Estimates for ideal, clean interfaces

CsICl₂ (101̄1) [R3̄m] on a RuSb₂ (110) [Pnnm] substrate / estimated r2SCAN+rVV10 / work of interfacial separation: 1.13 J/m^2
Y₅Ge₃ (101̄0) [P6₃/mcm] on a TbTe (100) [Fm3̄m] substrate / estimated r2SCAN+rVV10 / work of interfacial separation: 1.45 J/m^2
Cu₁₅Si₄ (110) [I4̄3d] on a NdPdBi (110) [F4̄3m] substrate / estimated r2SCAN+rVV10 (remark: this method failed a lab check: work of separation) / work of interfacial separation: 2.17 J/m^2
Fm-3m Al(100) on Pm-3m BaMoO3(110) / estimated r2SCAN+rVV10 / work of interfacial separation: 1.49 J/m^2